Surrogate-model predictions

We ran estimated HSE06 on substitutional Hf on the Al site directly beside Cd at a site normally held by Al in α-Al2O3 and found that its E_B (neutral) is 6.46 eV.
When In at a B site next to a V_B vacancy in bulk hexagonal BN is calculated with ML-predicted HSE06, the fixed-charge binding energy (q = +1) is 4 eV.
We ran estimated HSE06 on a complex of P at a Ga site and S substituting for O in monoclinic Ga2O3 (remark: shallow levels aren't counted) and found that its transition level above valence band (+2/0) is 3.49 eV.
When vacancy-mediated Lu diffusion in Ge (Fd-3m) (diamond-cubic, on Ge's site, paired with a vacancy of Ge, charge -1) is calculated with estimated HSE06, the energy barrier for diffusion (excluding formation) is 1.78 eV.
We ran ML-r2SCAN on vacancy-assisted C on As sites (with V_As) with charge -2 in zinc-blende GaAs and found that its migration barrier is 2.58 eV.
We ran ML-HSE06 on the C_Al-Si_Al pair in wurtzite AlN (P63mc) and found that its binding energy (positive if they attract) (C_Al(-2) + Si_Al(+1) → C_Al–Si_Al(-1)) is 1.6 eV.
We ran estimated HSE06 on interstitial Li and the S-on-C substitution side by side in diamond (C) (remark: shallow levels aren't counted) and found that its E_C − ε(+3/+2) is 4.65 eV.
We ran ML-predicted HSE06 on the Cl_C substitutional defect immediately neighbouring Te at a site normally held by Si in 4H-SiC (P63mc) (remark: shallow levels aren't counted) and found that its thermodynamic +1/0 level above the valence band is 2.59 eV.